{"compound": "Mn7NbZn5In", "space_group": "F-43m", "method": "ML-HSE06", "predicted band gap Eg [eV]": 0.00}